# Surrogate-model predictions for materials that may not exist

1. Li2CaTm2Ti3O11 (I4122): ML-HSE06 hybrid DFT (remark: 4f levels left out) estimated band-gap energy 4.80 eV